Neural-network predictions (not simulated directly)

Calculations on Ir6OTe (space group R-3) with ML-DFT (r2SCAN) yield a reflectance (550 nm) of 59.5 %.